Surrogate-model predictions

| Compound | Method | Remark | Work of separation W<sub>sep</sub> [J m-2] |
|---|---|---|---|
| P6/mmm TaB2(10-11) on R-3m KErTe2(0001) | ML-predicted r2SCAN+rVV10 | this method failed a lab check: work of separation | 0.3 |
| cubic Ar(100)/cubic KCl(100) interface | ML-predicted r2SCAN+rVV10 | - | 0.1 |
| Sr(111) on ZrO2(−111) (baddeleyite structure) | ML-predicted r2SCAN+rVV10 | this method failed a lab check: a work of adhesion's change between two substrates | 1 |
| β-Mo<sub>2</sub>N(101)/hexagonal Mg(10-10) interface | ML-predicted r2SCAN+rVV10 | - | 3 |
| Fm-3m PbTe(111) on I4/mmm Pr2O2Te(101) | ML-predicted r2SCAN+rVV10 | - | 0.6 |
| β-ZrMo<sub>2</sub>O<sub>8</sub>(001)/tetragonal CuAlSe<sub>2</sub>(110) interface | ML-predicted r2SCAN+rVV10 | - | 0.8 |
| I4/mcm Mo5Si3(110) on R-3m CuInO2(01-12) | ML-predicted r2SCAN+rVV10 | this method failed a lab check: work of separation | 1.8 |
| P-6m2 WN(0001) on Fddd Ag2SeO4(001) | ML-predicted r2SCAN+rVV10 | this method failed a lab check: work of separation | 4.4 |
| P63/mmc K3Bi(0001) on P-31m SrSb2O6(11-20) | ML-predicted r2SCAN+rVV10 | - | 0.8 |
| tetragonal Ta<sub>3</sub>B<sub>2</sub>(110)/rock-salt HgPo(100) interface | ML-predicted r2SCAN+rVV10 | - | 2.8 |
| hexagonal Sc<sub>5</sub>Ge<sub>3</sub>(0001)/fluorite-type PtIn<sub>2</sub>(111) interface | ML-predicted r2SCAN+rVV10 | - | 2.7 |
| monoclinic Nb<sub>6</sub>C<sub>5</sub>(110)/bcc Ra(110) interface | ML-predicted r2SCAN+rVV10 | - | 1.6 |
| bcc Cs(111)/cubic PbSe(111) interface | ML-predicted r2SCAN+rVV10 | this method failed a lab check: work of separation | 0.9 |
| cubic Nb<sub>3</sub>Ge(111)/hexagonal NbSe<sub>2</sub>(0001) interface | ML-predicted r2SCAN+rVV10 | - | 2.5 |
| tetragonal MoO<sub>2</sub>(101)/aragonite-type NdBO<sub>3</sub>(100) interface | ML-predicted r2SCAN+rVV10 | this method failed a lab check: work of separation | 1.6 |
| Ce(111) bonded to Ti-ended aluminium diboride-structured TiB<sub>2</sub>(0001) | ML-predicted r2SCAN+rVV10 | this method has passed no lab check, and failed one on pairs that react | 3.1 |